Nd2S2O7 (space group I4_1/a), (114)-oriented surface | ML-r²SCAN+U (remark: 4f levels left out) | ionization energy: 6.21 eV
YInAg2Se4 (space group P4/n), (001) surface | ML-r2SCAN | ionization energy: 5.78 eV
yttrium sulfofluoride (space group P2_13), (110)-oriented surface | ML-r²SCAN+rVV10 | ionization energy: 6.32 eV
β-Cs2I4O11, (100)-oriented surface | ML-r2SCAN | ionization energy: 6.49 eV
DyYAuAlO6 (space group P-1), (1-12)-oriented surface | ML-r2SCAN (remark: 4f levels left out) | ionization energy: 6.25 eV
CsScO(CO3) (space group P-62m), (11-21)-oriented surface | ML-r2SCAN | ionization energy: 5.15 eV
Nd3SbO6 (space group C2/c), (10-1)-oriented surface | ML-r2SCAN (remark: 4f levels left out) | ionization energy: 4.94 eV
ordered CaS0.5Se0.5 (space group Fd-3m), (311)-oriented surface | ML-r²SCAN+rVV10 | ionization energy: 4.87 eV
Sc3In3Po4Br4 (space group R3m), (11-20) surface | ML-r²SCAN+rVV10 | ionization energy: 4.64 eV
NaSbTe2 (space group R-3m), (10-14)-oriented surface | ML-r²SCAN+rVV10 | ionization energy: 4.73 eV
FrTlF4 (space group Pbcm), (100)-oriented surface | ML-r2SCAN | ionization energy: 7.22 eV
V2TeAs2O13 (space group P-1), (010) surface | ML-r²SCAN+rVV10 | ionization energy: 8.71 eV
La3PrOS5 (space group Pnma), (001)-oriented surface | ML-r2SCAN (remark: 4f levels left out) | ionization energy: 6.25 eV
Ca2ScSbO6 (space group P3), (0001)-oriented surface | ML-r2SCAN | ionization energy: 4.63 eV
Al2In4As5P (space group Pna2_1), (120)-oriented surface | ML-r²SCAN+rVV10 | ionization energy: 5.29 eV
TaOF2 (space group P-1), (211) surface | ML-r²SCAN+rVV10 | ionization energy: 5.13 eV